Calculated results with some random noise added

When substitutional Be on the Ga site next to P occupying one N site in hexagonal GaN is calculated with approximate HSE06 (remark: Be_Ga–P_N can rearrange into a lower defect), the binding energy for Be_Ga(0) + P_N(+1) → Be_Ga–P_N(+1) is 1.82 eV. We ran approximate HSE06 on the H_i-N_i complex in wurtzite AlN (remark: H_i–N_i(-4) may not be converged) and found that its binding energy when E_F lies at the conduction band's bottom is -0.81 eV. When N substituting for O immediately neighbouring La occupying one Hf site in polar orthorhombic HfO2 is calculated with approximate HSE06, the energy lowering upon pairing, La_Hf(-1) + N_O(-1) → La_Hf–N_O(-2) is -0.18 eV. When Sr occupying one Hf site paired with La on the Zr sublattice at nearest-neighbour distance in HfZrO4 (Pc) (an ordered alloy) is calculated with approximate HSE06, the energy released by the reaction La_Zr(-1) + Sr_Hf(-2) → La_Zr–Sr_Hf(-3) is -0.26 eV.